Machine-learning estimates for known or invented materials (not simulated directly)

| compound | symmetry | theory | result |
|---|---|---|---|
| K2MgTiS4 | Cm, #8 | ML-r2SCAN meta-GGA | electronic permittivity by r2SCAN 4.1 |
| spinel-type Li2MoO4 | - | ML-HSE06 hybrid DFT | electronic permittivity 3.3 |
| Li2MgO2 | P-3m1, #164 | ML-r2SCAN meta-GGA | electronic permittivity by r2SCAN 2.9 |
| CuCd2YTe4 | I-4, #82 | ML-HSEsol | electronic permittivity 7.0 |
| Zn2Ta2O7 | C2/m, #12 | ML-r2SCAN meta-GGA | electronic permittivity by r2SCAN 3.9 |
| Mg2Cd3Se4S | Pbcn, #60 | ML-r2SCAN meta-GGA | electronic permittivity by r2SCAN 5.2 |
| SrS(AsO4)2 | C2/m | ML-HSE06 hybrid DFT | electronic permittivity 2.9 |
| Cs2MgBr2F2 | P-3, #147 | ML-r2SCAN meta-GGA | electronic permittivity by r2SCAN 2.6 |